Estimates for ideal, clean interfaces

* MgB$_{2}$ (0001)/YVO$_{4}$ (100) stack: ML-predicted r2SCAN+rVV10 (remark: this method failed a lab check: work of separation) work of separation per unit area 0.9 J/m²
* Ta$_{2}$Si (211)/SmRh (110) stack: ML-predicted r2SCAN+rVV10 work of separation per unit area 3.2 J/m²
* P-3m1 Ti2O(10-10) on Pnma GeSe(100): ML-predicted r2SCAN+rVV10 (remark: this method failed a lab check: work of separation) work of separation per unit area 3 J/m²
* Mo$_{3}$Si (110)/ZnAl$_{2}$S$_{4}$ (110) stack: ML-predicted r2SCAN+rVV10 (remark: this method failed a lab check: work of separation) work of separation per unit area 2.5 J/m²
* Sc$_{2}$S$_{3}$ (001)/K$_{2}$PtS$_{2}$ (001) stack: ML-predicted r2SCAN+rVV10 work of separation per unit area 0.5 J/m²
* WB$_{2}$ (0001)/Nb$_{3}$Pt (110) stack: ML-predicted r2SCAN+rVV10 work of separation per unit area 5.2 J/m²
* ThNi$_{2}$ (10-11)/Bi (0001) stack: ML-predicted r2SCAN+rVV10 work of separation per unit area 1.4 J/m²
* ZrGe$_{2}$ (010)/Ti$_{6}$Ge$_{5}$ (010) stack: ML-predicted r2SCAN+rVV10 work of separation per unit area 2.8 J/m²